Machine-learning estimates, not calculations

Within surrogate HSE06, a Cu interstitial complexed with the O self-interstitial in baddeleyite-type HfO2 is found to have a binding energy (positive if they attract) (Cu_i(+2) + O_i(0) → Cu_i–O_i(+2)) of 0.26 eV.